Estimated by a model fitted to DFT

Compound & Space group & System & Theory & Remark & Result \\
\hline
α-alumina & R3̄c, #167 & pair made of a fluorine interstitial and a nitrogen atom occupying an oxygen lattice site & ML-HSE06 hybrid DFT & - & E_bind (N(O)⁺ + Fᵢ⁰ ⇌ (N(O)-Fᵢ)⁺, positive = bound) 2.18 eV \\
hafnium silicate (HfSiO₄) & I4₁/amd, #141 & pair made of a manganese atom occupying a silicon lattice site and an iodine atom occupying an oxygen lattice site & ML-estimated HSE06 hybrid DFT & shallow levels aren't counted & (2-/3-) level relative to the valence band maximum 6.41 eV \\
cadmium telluride (CdTe) & - & pair made of a copper interstitial and a zinc atom occupying a cadmium lattice site & estimated HSE06 hybrid DFT & - & E_bind (Zn(Cd)⁰ + Cuᵢ⁺ ⇌ (Zn(Cd)-Cuᵢ)⁺, positive = bound) 0.12 eV \\
SiC & F-43m & Co migration by the interstitial mechanism, 3C, charge +2 & surrogate r2SCAN meta-GGA & - & migration barrier 2.43 eV \\
monoclinic HfO2 & P21/c & N on O's site next to a vacancy of O & ML-HSE06 hybrid DFT & shallow levels aren't counted & (+/0) level relative to the valence band maximum 4.04 eV \\
hexagonal lanthanum oxide & - & V(O)-mediated P(O) diffusion, singly positive & ML-r2SCAN meta-GGA & - & migration barrier 1.48 eV \\
wurtzite GaN & P63mc & Be on Ga's site next to interstitial vanadium (V, which isn't a vacancy) & ML-HSE06 hybrid DFT & - & E_bind (Be(Ga)⁻ + vanadiumᵢ³⁺ ⇌ (Be(Ga)-vanadiumᵢ)²⁺, positive = bound) 2.74 eV \\
β-silicon nitride & P6₃/m, #176 & pair made of a missing silicon atom and a sulfur atom occupying a nitrogen lattice site & surrogate HSE06 hybrid DFT & - & E_bind (S(N)⁺ + V(Si)⁰ + h⁺ ⇌ (S(N)-V(Si))²⁺, positive = bound) 3.64 eV \\
germanium (Ge) & - & pair made of an oxygen interstitial and a potassium interstitial & ML-predicted HSE06 hybrid DFT & - & E_bind (neutral defects, positive = bound) 0.39 eV \\
zinc selenide (ZnSe) & - & V(Zn)-mediated Nb(Zn) diffusion, singly positive & surrogate HSE06 hybrid DFT & - & migration barrier 1.8 eV \\
monoclinic zirconia & - & titanium interstitial migration, singly positive & ML-predicted r2SCAN meta-GGA & - & migration barrier 2.77 eV \\
silicon (Si) & - & pair made of an oxygen interstitial and a copper interstitial & surrogate HSE06 hybrid DFT & shallow levels aren't counted & (+/0) level relative to the valence band maximum 1.07 eV \\
magnesium oxide (MgO) & - & pair made of a chlorine interstitial and a lithium atom occupying a magnesium lattice site & estimated HSE06 hybrid DFT & - & E_bind (Li(Mg)⁻ + Clᵢ⁻ ⇌ (Li(Mg)-Clᵢ)²⁻, positive = bound) 0.09 eV \\
IGZO (InGaZnO₄) & P2/m, #10 & pair made of a zirconium atom occupying an indium lattice site and a tungsten atom occupying a zinc lattice site, alloy in an ordered configuration & estimated HSE06 hybrid DFT & - & E_bind (W(Zn)⁴⁺ + Zr(In)⁺ ⇌ (W(Zn)-Zr(In))⁵⁺, positive = bound) -0.92 eV \\
alpha-quartz SiO2 & P3221 & Ge on Si's site next to Sc on Si's site & estimated HSE06 hybrid DFT & - & E_bind (Ge(Si)⁰ + Sc(Si)⁺ ⇌ (Ge(Si)-Sc(Si))⁺, positive = bound) 0.17 eV \\
wurtzite AlN & P63mc & As on N's site next to Li on Al's site & surrogate HSE06 hybrid DFT & - & E_bind (As(N)³⁺ + Li(Al)⁺ ⇌ (As(N)-Li(Al))⁴⁺, positive = bound) 5.48 eV \\
molybdenite (molybdenum disulfide) & P6₃/mmc, #194 & pair made of a tellurium atom occupying a sulfur lattice site and a tantalum atom occupying a molybdenum lattice site & surrogate HSE06 hybrid DFT & shallow levels aren't counted & (0/-) level relative to the valence band maximum 0.24 eV \\
wurtzite ZnO & P63mc & vacancy of O next to interstitial N & ML-predicted HSE06 hybrid DFT & shallow levels aren't counted & (2+/+) level relative to the valence band maximum 0.27 eV \\
C & Fd-3m & S on C's site next to interstitial F & ML-estimated HSE06 hybrid DFT & - & E_bind (S(C)²⁺ + Fᵢ⁻ ⇌ (S(C)-Fᵢ)⁺, positive = bound) 2.75 eV \\
garnet YAG & - & indium interstitial migration, triply positive & ML-r2SCAN meta-GGA & - & migration barrier 1.12 eV \\
rutile titanium dioxide & - & pair made of a hydrogen interstitial and a tin atom occupying a titanium lattice site & estimated HSE06 hybrid DFT & - & E_bind (Sn(Ti)⁰ + Hᵢ⁰ ⇌ (Sn(Ti)-Hᵢ)⁰, positive = bound) -0.07 eV \\